Machine-learning estimates, not calculations

estimated HSE06 gives the nearest-neighbour pair of one Li atom in an interstitial position and Si substituting for O in monoclinic HfO2 in P21/c (remark: shallow levels aren't counted) a transition level above valence band (+3/+1) of 2.67 eV.

ML-HSE06 gives Ag substituting for C paired with the Mn interstitial at nearest-neighbour distance in 4H-SiC a neutral complex dissociation energy of 3.23 eV.

ML-predicted HSE06 predicts that C substituting for Al directly beside Be substituting for Al in α-Al2O3 (remark: shallow levels aren't counted) has a +3/+2 thermodynamic level (from VBM) of 0.04 eV.